Formula  Space group  Method  ΔHf [eV/atom]
orthorhombic Ca4NiRuO8  No. 65  ML-r²SCAN  -2.4